Properties predicted by machine learning for materials that may not exist (not calculations):

## KCr3Te3 [No. 176], (10-10) face, from the bulk band edges
ML-r2SCAN meta-GGA results
ionization potential: 3.7 eV

## Na2AgTaTe4 [P2/m]
ML-r2SCAN meta-GGA results
elastic shear modulus: 14 GPa